Properties predicted by machine learning for real and hypothetical materials (not simulated directly):

We ran ML-r2SCAN on Pt26Ga5Y6Ba (P1, No. 1) and found that its S-wave velocity VS is 1.94 km s⁻¹. We ran ML-r2SCAN on MgLu3B7TeO18 (P1, No. 1) and found that its S-wave velocity VS is 3.49 km s⁻¹.